Estimated by a model fitted to DFT

We ran ML-predicted r2SCAN+rVV10 on an In4Sn3O12(01-1) [P-1]/GaS(0001) [P6_3/mmc] junction and found that its work of separation is 0.42 J/m^2.
We ran ML-predicted r2SCAN+rVV10 on an Os(0001) [P6_3/mmc]/CuInSe2(110) [I-42d] junction (remark: this method failed a lab check: work of separation) and found that its work of separation is 1.97 J/m^2.
We ran ML-predicted r2SCAN+rVV10 on P63/mmc Ru(10-10) on Pm-3m SrZrO3(100) (remark: this method failed a lab check: work of separation) and found that its work of separation is 2.15 J/m^2.
We ran ML-predicted r2SCAN+rVV10 on a MoP2(010) [Cmc2_1]/GaO2H(100) [Pnma] junction (remark: this method failed a lab check: work of separation) and found that its work of separation is 0.2 J/m^2.